Learned estimates of DFT results for known or invented materials (not first-principles results).

## Ti3NbC2As2 (P3m1)
ML-r2SCAN meta-GGA results
colour CIELAB (L*): 74.5

## YIrPdAs2 (I-4m2)
ML-r2SCAN meta-GGA results
colour CIELAB (L*): 74.7

## Pr5Bi3 (P63/mcm)
ML-r²SCAN+rVV10 results
colour CIELAB (L*): 68.7

## SrNiGe3 (Cmmm)
ML-r2SCAN meta-GGA results
colour CIELAB (L*): 74.9

## Sc3FePO (P21/m)
ML-r2SCAN meta-GGA results
colour CIELAB (L*): 70.8

## Ti3PdSi3 (C2/m)
ML-r2SCAN meta-GGA results
colour CIELAB (L*): 75.6

## Cu7Rh (Fm-3m)
ML-r2SCAN meta-GGA results
colour CIELAB (L*): 86.1

## In8SnBi6 (R-3)
ML-r²SCAN+rVV10 results
colour CIELAB (L*): 89.3

## Nb10Si7 (P-31m)
ML-r2SCAN meta-GGA results
colour CIELAB (L*): 77.6

## Cu3Mo3Ga2 (R32)
ML-r2SCAN meta-GGA results
colour CIELAB (L*): 79.9

## Sr3Au2Sn2 (C2/m)
ML-r2SCAN meta-GGA results
colour CIELAB (L*): 73.2

## Al3RhGa3 (Cmcm)
ML-r2SCAN meta-GGA results
colour CIELAB (L*): 84.0